Surrogate-model predictions

Formula  Case  Theory  Remark  Transition level below conduction band (+7/+5) [eV]
c-indium oxide  tungsten–tellurium complex (W_{In}–Te_{O})  ML-predicted HSE  shallow levels aren't counted  2.49